Surrogate-model predictions

According to ML-HSE06 hybrid DFT, the Zr-Mn pair (Zr_{Ce}–Mnᵢ) in cubic CeO₂ has a binding energy for Zr_{Ce}[0] + Mnᵢ[+] -> (Zr_{Ce}-Mnᵢ)[+] (isolated defects minus complex) of 0.78 eV.
At the surrogate HSE06 hybrid DFT level, Sn migration by the interstitial mechanism in Si2N2O [Cmc21] (orthorhombic, charge 0) shows a migration barrier of 0.82 eV.
According to estimated HSE06 hybrid DFT, the Se-K pair (Se_{O}–Kᵢ) in quartz (SiO₂) [P3₂21] (remark: shallow levels aren't counted) has a (-/+) transition level above the valence band of 6.15 eV.
At the ML-HSE06 hybrid DFT level, the As-Fe pair (As_{B}–Fe_{B}) in cubic BN [F4̄3m] (remark: shallow levels aren't counted) shows a (-/0) acceptor level above the valence band of 4.36 eV.
At the estimated HSE06 hybrid DFT level, the As-Ga pair (As_{In}–Ga_{In}) in zinc-blende InP [F4̄3m] (remark: shallow levels aren't counted) shows a (+/2+) double donor level above the valence band of 0.61 eV.
At the estimated HSE06 hybrid DFT level, the Pd-H pair (Pd_{Ge}–Hᵢ) in diamond-cubic Ge (remark: shallow levels aren't counted) shows a (0/+) donor level above the valence band of 0.08 eV.
According to ML-estimated HSE06 hybrid DFT, vacancy-assisted diffusion of substitutional Cr on C sites in cubic C [Fd3̄m] (diamond-cubic, q=0) has a migration barrier of 8.56 eV.
According to surrogate HSE06 hybrid DFT, the B-N pair (B_{Al}–Nᵢ) in theta-Al₂O₃ has a binding energy for B_{Al}[0] + Nᵢ[+] -> (B_{Al}-Nᵢ)[+] (isolated defects minus complex) of 1.03 eV.
According to surrogate HSE06 hybrid DFT, the In-Si pair (In_{Hf}–Si_{O}) in baddeleyite-type HfO₂ has a binding energy for In_{Hf}[-] + Si_{O}[2+] -> (In_{Hf}-Si_{O})[+] (isolated defects minus complex) of 1.3 eV.
At the ML-predicted HSE06 hybrid DFT level, the Al-Zn pair (Al_{Hf}–Zn_{Hf}) in monoclinic HfZrO₄ [Pc] (ordered arrangement of the alloy atoms) shows a binding energy for Al_{Hf}[0] + Zn_{Hf}[-] -> (Al_{Hf}-Zn_{Hf})[-] (isolated defects minus complex) of 1.25 eV.
According to surrogate HSE06 hybrid DFT, the Al-Sn pair (Al_{Zr}–Sn_{Zr}) in monoclinic ZrO₂ (remark: shallow levels aren't counted) has a (-/0) acceptor level above the valence band of 0.93 eV.
At the ML-estimated HSE06 hybrid DFT level, the F-Cl pair (F_{O}–Clᵢ) in C-type Sc₂O₃ shows a binding energy for F_{O}[+] + Clᵢ[0] -> (F_{O}-Clᵢ)[+] (isolated defects minus complex) of 0.32 eV.